Estimates, from a fitted model

ML-estimated lattice thermal conductivity κ_L [W/m·K]:
RuCuSb: 2.95
Tl2GaSbS4: 0.64
Eu4.98Ca0.02Al2Sn6: 1.14
Nb0.05Er0.95S: 19.7
MnFeO2: 7.9
Ca2As2Cu: 2.35
Ca3.16Dy0.84Bi3: 1.39
SmNi0.09Co1.71As2: 4.62
TaCoGe: 13.6
Mn0.24Pb0.55Bi2.05P0.1Te4: 0.74
LiCoP: 7.2
Ta0.6Nb2.4SnS6: 4.35
GeBi3AsS7: 0.65
Pt0.99Rh0.01As2 (Pa-3): 18.3
Ca5In2P6: 2.33
Sr0.99Ba0.01Ni2As2: 3.67
YbMgSi: 4.03
Ce0.8372Nd0.0728Fe4Sb11.97: 1.43
LuAlPt: 5.01
RuCdSe6: 1.93
Nb0.76Cu0.04CoSb: 3.49
La0.6141Nd0.2759Fe4Bi12.02: 0.77
P2RuTe: 10.1
NiSb6Pd: 2.07